KTbSiS₄ (P2₁, #4), at a temperature of 300 K by ML-r²SCAN → anharmonic phonon line width in % of frequency (heat-capacity-weighted average) 2.87
Tb₂ZnTiO₆ (R-3, #148) by ML-r²SCAN → n-type DOS effective mass 8.8 m0